1. lithium in silver at 850 K: ML-r2SCAN Gibbs energy of GB segregation -0.08 eV